ML estimates

We ran ML-r²SCAN on tetragonal Cu2CdPbS4 (copper cadmium lead sulfide) (I-42m) (remark: without LO-TO splitting) and found that its top optical phonon is 308 cm-1.

We ran ML-r²SCAN+U on monoclinic LuPF4 (C2/c) (remark: without LO-TO splitting) and found that its top optical phonon is 684 cm-1.

We ran ML-r²SCAN on K6CuSi2O8 (P-1) (remark: without LO-TO splitting) and found that its top optical phonon is 945 cm-1.

When orthorhombic intermetallic TiW (Cmmm) is calculated with ML-r²SCAN (remark: without LO-TO splitting), the top optical phonon is 275 cm-1.